Estimates for ideal, clean interfaces

niobium(110)/orthorhombic perovskite-structured lanthanum gallate (010) interface | ML-predicted r²SCAN+rVV10 (remark: this method failed a lab check: a work of adhesion's change between two substrates) | separation work 3.42 J m⁻²
nickel(100) [Fm-3m]/zinc gallium selenide (001) [I-4] | ML-predicted r²SCAN+rVV10 (remark: this method failed a lab check: work of separation) | ideal work of separation (W$_{sep}$) 2.26 J m⁻²
copper diselenide (001) [Pnnm]/sodium azide (11-20) [R-3m] | ML-predicted r²SCAN+rVV10 (remark: this method failed a lab check: work of separation) | ideal work of separation (W$_{sep}$) 0.31 J m⁻²
copper indium sulfide (101) [I-42d]/Zn$_3$Mo$_2$O$_9$(001) [P2$_1$/m] | ML-predicted r²SCAN+rVV10 | ideal work of separation (W$_{sep}$) 0.75 J m⁻²